Machine-learning estimates, not calculations

compound, theory, work of separation [J/m²]
PbTe(100)/KH(100) stack, ML-estimated r2SCAN+rVV10, 0.35